# Predictions of a model fitted to DFT for possibly hypothetical materials (not first-principles results)

Calculations on interstitial H in Mg2GaSbN4 (space group Pmn21) with ML-r2SCAN with HSE06 band edges (remark: further charges may be stable) yield a trap level E_t − E_v (+1/0) of 2.59 eV.
Calculations on (NH₄)₂CrCl₅·H₂O (space group Pnma, no. 62) with ML-r2SCAN+U and HSE06 yield a high-frequency dielectric constant ε_∞ of 2.82.
Calculations on amorphous In₀.₄₇Zn₀.₂₈Si₀.₁₇Ge₀.₀₈O₁.₄₈₅ with ML-r2SCAN+rVV10 (remark: a learned potential made the glass) yield an energy of formation from the elements of -1.97 eV/atom.
Calculations on a dilute Mn solute in Mg (space group I-43m, no. 217) with ML-r2SCAN yield a heat of solution with respect to the pure elemental solute of 0.34 eV.
With ML-r2SCAN, we obtain for Pd₂MgSr₈ (space group C2/m, no. 12) a plasma frequency ω_p of 2.10 eV.
With ML-r2SCAN, we obtain for Ca2TiGeO6 (space group Fm-3m) an effective mass of a hole (m*_h) of 1.62 m0.
With ML-r2SCAN, we obtain for the (100) surface plane of MoNbAlO₇ (space group P2₁/c, no. 14) a surface energy σ of 0.53 J m⁻².
Calculations on InAs/AlSb₀.₈₇₅As₀.₁₂₅, (110) orientation, at the in-plane lattice constant of AlAs₀.₂₅P₀.₇₅ with ML-HSE06+SOC (remark: this method failed a lab check) yield a ΔE_v (InAs relative to AlAs₀.₁₂₅Sb₀.₈₇₅) of -0.22 eV.
With ML-r2SCAN+rVV10 with HSE06 band edges, we obtain for R-3m SnSb2Te4(0001) on F-43m GaSb(100) a ΔE_v (SnSb₂Te₄ relative to GaSb) of -0.52 eV.
With ML-r2SCAN with HSE06's shift, we obtain for amorphous Zn₀.₆₅Ge₀.₁₄W₀.₁₂Mg₀.₀₉O₁.₃₈ (remark: a learned potential made the glass; this method failed a lab check) an estimated Tauc band gap of 3.54 eV.
Calculations on Pb₀.₅Sr₀.₅TiO₃/K₀.₅Ag₀.₅Ta₀.₂₅Nb₀.₇₅O₃, (001) orientation, at the in-plane lattice constant of Ba₀.₅Ca₀.₅HfO₃ with an ML model of a dielectric-dependent hybrid+SOC (remark: this method failed a lab check) yield a ΔE_v (Sr₀.₅Pb₀.₅TiO₃ relative to K₀.₅Ag₀.₅Ta₀.₂₅Nb₀.₇₅O₃) of 0.49 eV.
With ML-r2SCAN, we obtain for a neutral Pt vacancy in YPdPt (space group Cmcm) (Pt-rich) a defect formation enthalpy ΔH_f of 1.93 eV.
With ML-r2SCAN+U, we obtain for Mg₃As₂O₈ (space group R-3m, no. 166) a heat of formation of -2.26 eV/atom.
Calculations on the (111) surface of Gd3Sn (space group Pm-3m) with ML-r2SCAN yield a work function φ of 3.44 eV.
With ML-r2SCAN+rVV10, we obtain for Pmmn RuB2(100) on Fm-3m Li2S(110), fit 2 (remark: this method failed a lab check) a work of separation of 1.10 J m⁻².
Calculations on Cr replacing Mg in Cd₄MgS₅ (space group I-4, no. 82) with ML-HSE06 (remark: further charges may be stable) yield a trap level E_t − E_v (0/-1) of 2.59 eV.